Predictions of a model fitted to DFT for materials that may not exist

Task: estimate the ML-r2SCAN+rVV10 result for glassy Sn0.42In0.34Si0.24Ox (remark: a learned potential made the glass).
Answer: Young's modulus 103 GPa